Surrogate-model predictions

compound  space group  system  theory  binding energy (attraction positive) for As_O(+1) + In_Si(0) → As_O–In_Si(+1) [eV]
Si2N2O  Cmc21  nearest-neighbor pair of an In_Si substitution and an arsenic atom occupying an oxygen site  ML-predicted HSE06  2.25